According to ML-r2SCAN with HSE06's shift, a-Lu–Hf–Zr–O (17.4 at.% Lu, 12.3 at.% Hf, 6.5 at.% Zr and 63.8 at.% O) (remark: a learned potential made the glass; this method failed a lab check) has an estimated Tauc gap of 5.4 eV. At the ML-r2SCAN with HSE06's shift level, amorphous Hf79Mo21 oxide (remark: a learned potential made the glass; this method failed a lab check) shows an estimated Tauc gap of 3.9 eV. According to ML-r2SCAN with HSE06's shift, a-Al–Nb–O (23.7 at.% Al, 11.7 at.% Nb and 64.7 at.% O) (remark: a learned potential made the glass; this method failed a lab check) has an estimated Tauc gap of 4.4 eV. According to ML-r2SCAN with HSE06's shift, a-Ta–Ti–Sr–O (14 at.% Ta, 12.6 at.% Ti, 6.6 at.% Sr and 66.8 at.% O) (remark: a learned potential made the glass; this method failed a lab check) has an estimated Tauc gap of 4.4 eV. According to ML-r2SCAN with HSE06's shift, a-Al–Hf–In–O (17 at.% Al, 15.5 at.% Hf, 4.4 at.% In and 63.1 at.% O) (remark: a learned potential made the glass; this method failed a lab check) has an estimated Tauc gap of 5.0 eV. According to ML-r2SCAN with HSE06's shift, a-GeTeS (atomic ratio Ge:Te:S = 7:48:45) (remark: a learned potential made the glass; this method failed a lab check) has an estimated Tauc gap of 0.8 eV. According to ML-r2SCAN with HSE06's shift, a-Si–Al–B–Li–O (13.1 at.% Si, 11.5 at.% Al, 9.5 at.% B, 5.5 at.% Li and 60.4 at.% O) (remark: a learned potential made the glass; this method failed a lab check) has an estimated Tauc gap of 6.9 eV. At the ML-r2SCAN with HSE06's shift level, amorphous Si47Sn34Ga10W9 oxide (remark: a learned potential made the glass; this method failed a lab check) shows an estimated Tauc gap of 4.1 eV. At the ML-r2SCAN with HSE06's shift level, amorphous Ga26Ge28Se46 (remark: a learned potential made the glass; this method failed a lab check) shows an estimated Tauc gap of 1.0 eV. At the ML-r2SCAN with HSE06's shift level, a-WTeSe (atomic ratio W:Te:Se = 6:40:54) (remark: a learned potential made the glass; this method failed a lab check) shows an estimated Tauc gap of 0.9 eV. At the ML-r2SCAN with HSE06's shift level, amorphous Si48B34Zn18 oxide (remark: a learned potential made the glass; this method failed a lab check) shows an estimated Tauc gap of 5.6 eV. According to ML-r2SCAN with HSE06's shift, amorphous Ga93Te5Zr2 oxide (remark: a learned potential made the glass; this method failed a lab check) has an estimated Tauc gap of 3.5 eV. At the ML-r2SCAN with HSE06's shift level, a-Nb–Zr–Sr–O (14.2 at.% Nb, 13.9 at.% Zr, 4.2 at.% Sr and 67.6 at.% O) (remark: a learned potential made the glass; this method failed a lab check) shows an estimated Tauc gap of 4.4 eV. At the ML-r2SCAN with HSE06's shift level, a-Hf–Sr–O–N (30.5 at.% Hf, 8.6 at.% Sr, 43.2 at.% O and 17.6 at.% N) (remark: a learned potential made the glass; this method failed a lab check) shows an estimated Tauc gap of 3.7 eV. According to ML-r2SCAN with HSE06's shift, a-B–Si–Y–O (22.1 at.% B, 9.9 at.% Si, 6.1 at.% Y and 62 at.% O) (remark: a learned potential made the glass; this method failed a lab check) has an estimated Tauc gap of 6.9 eV. At the ML-r2SCAN with HSE06's shift level, a-Sn–P–O (24 at.% Sn, 8 at.% P and 68 at.% O) (remark: a learned potential made the glass; this method failed a lab check) shows an estimated Tauc gap of 2.9 eV.